# ML estimates for real and hypothetical materials

We ran ML-r²SCAN with hybrid band edges on the Hf₂Mg₂O₅/GaN insulator-semiconductor interface (remark: a learned potential made the glass; this method failed a lab check) and found that its conduction band discontinuity (insulator relative to the semiconductor) is 1.54 eV.
We ran ML-r²SCAN with hybrid band edges on the Ti₀.₈Sc₀.₂O₁.₉/InGaAs₂ insulator-semiconductor interface (remark: a learned potential made the glass; this method failed a lab check) and found that its conduction band discontinuity (insulator relative to the semiconductor) is 1.57 eV.
We ran ML-r²SCAN with hybrid band edges on the SiN₀.₃₆O₁.₄₅/GaAs insulator-semiconductor interface (remark: a learned potential made the glass; this method failed a lab check) and found that its conduction band discontinuity (insulator relative to the semiconductor) is 3.52 eV.
We ran ML-r²SCAN with hybrid band edges on the Ta₀.₉Lu₀.₁O₂.₄/GaN insulator-semiconductor interface (remark: a learned potential made the glass; this method failed a lab check) and found that its conduction band discontinuity (insulator relative to the semiconductor) is 1.33 eV.
We ran ML-r²SCAN with hybrid band edges on the HfZrO₄/InAs insulator-semiconductor interface (remark: a learned potential made the glass; this method failed a lab check) and found that its conduction band discontinuity (insulator relative to the semiconductor) is 3.10 eV.
When the Ga₀.₆Zr₀.₄O₁.₇/1L WS₂ insulator-semiconductor interface is calculated with ML-r²SCAN with hybrid band edges (remark: a learned potential made the glass; this method failed a lab check), the conduction band discontinuity (insulator relative to the semiconductor) is 0.79 eV.
We ran ML-r²SCAN with hybrid band edges on the Pr₀.₅Zn₀.₅O₀.₉₁N₀.₂₃/GaN insulator-semiconductor interface (remark: a learned potential made the glass; this method failed a lab check; 4f levels left out) and found that its conduction band discontinuity (insulator relative to the semiconductor) is 0.39 eV.
We ran ML-r²SCAN with hybrid band edges on amorphous Si0.9B0.1O0.43N1.01 on Si3Ge (remark: a learned potential made the glass; this method failed a lab check) and found that its conduction band discontinuity (insulator relative to the semiconductor) is 2.44 eV.
We ran ML-r²SCAN with hybrid band edges on the Si₀.₉B₀.₁O₀.₄₃N₁.₀₁/1L WS₂ insulator-semiconductor interface (remark: a learned potential made the glass; this method failed a lab check) and found that its conduction band discontinuity (insulator relative to the semiconductor) is 1.97 eV.
When the Nb₀.₉Pr₀.₁O₂.₄/GaN insulator-semiconductor interface is calculated with ML-r²SCAN with hybrid band edges (remark: a learned potential made the glass; this method failed a lab check; 4f levels left out), the conduction band discontinuity (insulator relative to the semiconductor) is 0.90 eV.
We ran ML-r²SCAN with hybrid band edges on the La₀.₆Al₀.₄O₁.₅/1L WSe₂ insulator-semiconductor interface (remark: a learned potential made the glass; this method failed a lab check) and found that its conduction band discontinuity (insulator relative to the semiconductor) is 2.76 eV.
We ran ML-r²SCAN with hybrid band edges on amorphous Ta2O5 on SiGe (remark: a learned potential made the glass; this method failed a lab check) and found that its conduction band discontinuity (insulator relative to the semiconductor) is 0.94 eV.
When the Ti₀.₆P₀.₄O₂.₂/1L WSe₂ insulator-semiconductor interface is calculated with ML-r²SCAN with hybrid band edges (remark: a learned potential made the glass; this method failed a lab check), the conduction band discontinuity (insulator relative to the semiconductor) is -0.17 eV.
We ran ML-r²SCAN with hybrid band edges on the Nd₀.₆Sc₀.₄O₁.₂₉N₀.₁₄/GaN insulator-semiconductor interface (remark: a learned potential made the glass; this method failed a lab check; 4f levels left out) and found that its conduction band discontinuity (insulator relative to the semiconductor) is 1.39 eV.
We ran ML-r²SCAN with hybrid band edges on amorphous In0.6Ge0.4O1.7 on GaN (remark: a learned potential made the glass; this method failed a lab check) and found that its conduction band discontinuity (insulator relative to the semiconductor) is -0.86 eV.
We ran ML-r²SCAN with hybrid band edges on amorphous In2Ti2O7 on 4H-SiC (remark: a learned potential made the glass; this method failed a lab check) and found that its conduction band discontinuity (insulator relative to the semiconductor) is -0.78 eV.
We ran ML-r²SCAN with hybrid band edges on the Nb₀.₇Si₀.₃O₂.₃₅/Si₃Ge insulator-semiconductor interface (remark: a learned potential made the glass; this method failed a lab check) and found that its conduction band discontinuity (insulator relative to the semiconductor) is 0.51 eV.
When the Si₀.₉Nb₀.₁O₂.₀₅/Ge insulator-semiconductor interface is calculated with ML-r²SCAN with hybrid band edges (remark: a learned potential made the glass; this method failed a lab check), the conduction band discontinuity (insulator relative to the semiconductor) is 3.29 eV.
When the Be₀.₈Al₀.₂O₁.₁/Si insulator-semiconductor interface is calculated with ML-r²SCAN with hybrid band edges (remark: a learned potential made the glass; this method failed a lab check), the conduction band discontinuity (insulator relative to the semiconductor) is 2.44 eV.
When the Si₀.₉B₀.₁O₁.₉₅/4H-SiC insulator-semiconductor interface is calculated with ML-r²SCAN with hybrid band edges (remark: a learned potential made the glass; this method failed a lab check), the conduction band discontinuity (insulator relative to the semiconductor) is 3.19 eV.
We ran ML-r²SCAN with hybrid band edges on the Ba₂Y₂O₅/GaN insulator-semiconductor interface (remark: a learned potential made the glass; this method failed a lab check) and found that its conduction band discontinuity (insulator relative to the semiconductor) is 1.23 eV.
We ran ML-r²SCAN with hybrid band edges on amorphous Ga0.9P0.1O1.6 on GaN (remark: a learned potential made the glass; this method failed a lab check) and found that its conduction band discontinuity (insulator relative to the semiconductor) is 0.86 eV.
We ran ML-r²SCAN with hybrid band edges on the N₀.₉Hf₀.₁O₂.₄₅/1L MoS₂ insulator-semiconductor interface (remark: a learned potential made the glass; this method failed a lab check) and found that its conduction band discontinuity (insulator relative to the semiconductor) is 1.51 eV.
When the Si₀.₇Cd₀.₃O₁.₇/Si insulator-semiconductor interface is calculated with ML-r²SCAN with hybrid band edges (remark: a learned potential made the glass; this method failed a lab check), the conduction band discontinuity (insulator relative to the semiconductor) is 0.98 eV.